crystal  space group  theory  compression modulus [GPa]
potassium lanthanum niobium oxide KLaNb4O12  P-1  ML-r2SCAN  85
Sr6Li6Mn2V2O17  Immm  ML-r2SCAN+U  108
GdZnSbO  P4/nmm  ML-r2SCAN  71
La2Cu2In intermetallic  Immm  ML-r2SCAN+rVV10  64
Zr7C2N6  P4332  ML-r2SCAN  234
K2ScFeBr6F6  R-3  ML-r2SCAN  16.3
calcium silver sulfide CaAg2S2  P-3m1  ML-r2SCAN  66
Ba2AgGa  R3m  ML-r2SCAN+rVV10  15.3